ML estimates

1. melt-quenched amorphous silicon-arsenic-selenium-sulfur (8 at.% Si, 28 at.% As, 48 at.% Se and 16 at.% S): ML-HSE06 (remark: a learned potential made the glass) estimated E_gap (excl. tail states) 2.47 eV
2. tetragonal K₂PdSi₅S₁₂ (P4/mbm), substitutional P on the S site (PS): an ML model of the study of a defect (r²SCAN, against HSE06's band edges) (remark: further charges may be stable) defect formation energy at mid-gap under the most favorable growth conditions 1.88 eV
3. YPtSb(110) (F4̄3m)/BaSnO₃(100) (Pm3̄m) stack, fit 2: ML-r²SCAN+rVV10 with HSE06 band edges valence-band edge of YPtSb above that of BaSnO₃ 3.40 eV
4. orthorhombic La-Rh-Pd compound LaRhPd (Imma), (103) surface: ML-r2SCAN electron work function 3.20 eV
5. ScMg3As3 (R-3), (11-23) surface: ML-r2SCAN VBM depth below vacuum 4.44 eV
6. amorphous Ge25Si20S13Se27Te15: ML-r²SCAN+D3 (remark: a learned potential made the glass) energy of formation per atom -0.17 eV per atom
7. TiSi₂(010) (Cmcm) grown on MgAl₂O₄(110) (Fd3̄m): ML-r²SCAN+rVV10 (remark: this method failed a lab check) separation work 1.72 J/m²
8. orthorhombic La₃Sc₅Fe₆Ge₄C₉ (Cmcm), interchange of one La atom and one C atom, charge: 0: ML-r2SCAN site-exchange energy for two neighboring atoms 5.67 eV
9. Ir(001)–TeO₂(101) interface: ML-r²SCAN+rVV10 (remark: this method failed a lab check) ideal work of separation (W_sep) 1.44 J/m²
10. tetragonal BeH₁₆C₂S₁₂N₆ (I4), (110) surface: ML-r2SCAN surface energy per unit area 0.13 J/m²
11. 1L MoSe₂ contacted by CoSi₂(110): ML-r²SCAN+rVV10 ideal work of separation (unrelaxed) 0.66 J/m²
12. monoclinic ordered MgSiAs₀.₅P₁.₅ (C2), substitutional C on the As site (CAs), under the most favorable growth conditions for the defect: ML-r²SCAN with HSE06 band edges (remark: further charges may be stable) formation energy with the Fermi level at midgap 2.31 eV
13. tetragonal AlFe₁₃Si₃Ge₃ (P4/mmm): ML-r2SCAN ΔEf -0.09 eV per atom
14. triclinic Sr₂YSi₃GeN₇ (P1̄): ML-PBEsol ΔEf -1.19 eV per atom
15. monoclinic Sb₂Te₃ (C2/m), (221) surface, from the bulk band edges: ML-HSE06 VBM depth below vacuum 4.85 eV
16. W(110) on Ni2Si(101) (Co2Si structure): ML-r²SCAN+rVV10 (remark: this method failed a lab check) ideal work of separation (W_sep) 4.89 J/m²
17. rhombohedral Sr-La-Ni-Zn compound SrLaNi₂Zn₂ (R3m): ML-r2SCAN bulk elastic modulus 54 GPa
18. P63/mmc TlInS2(0001) on Pnnm RuSb2(110): ML-r²SCAN+rVV10 with HSE06 band edges valence-band edge of TlInS₂ above that of RuSb₂ 0.25 eV
19. ZnS(110) (F4̄3m)/Cu₂SiS₃(010) (Cc) stack: ML-r²SCAN+rVV10 with HSE06 band edges valence-band edge of ZnS above that of Cu₂SiS₃ -1.28 eV
20. CsRbCa2Bi2 (P4mm), Mg on Rb's site: ML-HSE06 (remark: further charges may be stable) (-1/0) defect level above the top of the valence band 1.66 eV
21. amorphous Si50La37Y13 oxynitride with 21% N: ML-r2SCAN (remark: a learned potential made the glass) energy of formation per atom -2.95 eV per atom
22. monoclinic potassium lanthanum titanium oxide KLaTi₂O₆ (P2₁/m): ML-HSE06 estimated VBM–CBM gap 3.93 eV
23. hexagonal Bi₈Te₉Se₄ (P6₃mc): ML-r²SCAN+rVV10 electron effective mass m* 0.275 m_e
24. tetragonal LiMg₂CoNi₂Ge₃ (I4/mmm), neutral vacancy on the Ni sublattice (VNi), Ni-rich conditions: ML-r2SCAN defect formation energy 0.83 eV
25. monoclinic Sb₂WO₆ (C2/m), (001) surface, from the bulk band edges: ML-HSE06 VBM depth below vacuum 6.93 eV
26. β-AlGaO₃/β-(In₀.₂₅Ga₀.₇₅)₂O₃ heterostructure, (001) orientation, at the in-plane lattice constant of β-Ga₂O₃: an ML model of a dielectric-dependent hybrid + spin-orbit coupling (remark: this method failed a lab check) conduction-band edge of β-In₀.₅Ga₁.₅O₃ above that of β-AlGaO₃ -1.23 eV
27. RbPrSe₂(101̄1) (R3̄m) grown on KMgF₃(100) (Pm3̄m): ML-r²SCAN+rVV10 (remark: this method failed a lab check) separation work 0.38 J/m²
28. 4H-SiC with an a-LuTaO₄ overlayer: ML-r²SCAN with hybrid band edges (remark: a learned potential made the glass; this method failed a lab check) conduction-band edge of LuTaO₄ above that of 4H-SiC 0.37 eV
29. orthorhombic Be₅Ge₂P₆ (C222): ML-HSE06 estimated VBM–CBM gap 1.38 eV
30. orthorhombic Y-Mg-Cu compound Y₂Mg₅Cu₃ (Cmc2₁): ML-r2SCAN ΔEf -0.12 eV per atom
31. hexagonal barium telluride BaTe₂ (P6₃/mmc), (0001) surface: ML-r²SCAN+rVV10 VBM depth below vacuum 5.45 eV
32. monoclinic CuInP₂S₆ (Cc), neutral vacancy on the S sublattice (VS), S-rich conditions: ML-r2SCAN defect formation energy 1.25 eV